Learned estimates of DFT results for materials that may not exist (not calculations).

Crystal; Symmetry; Functional; Compression modulus [GPa]
AgAl2Ge24Pt24Sc21; F-43m; ML-r2SCAN; 133